Tl₂BeF₄ (001) (Pnma)/TiO₂ (112) (I4₁/amd)
functional: ML-r²SCAN+rVV10
remark: this method failed a lab check
work of separation: 0.52 J/m²

ordered Hg₀.₅Cd₀.₅Te [P3m1], Hg-site Nd (NdHg)
functional: ML-r²SCAN+rVV10 with HSE06 band edges
remark: further charges may be stable; 4f levels left out
transition level above valence band (+1/0): 0.60 eV

amorphous Ta53Te47 oxide
functional: ML-r²SCAN+rVV10
remark: a learned potential made the glass
formation energy: -2.19 eV/atom

Al1 Ni5 Pd2 [Pbam]
functional: ML-r2SCAN
predicted band gap: 0.00 eV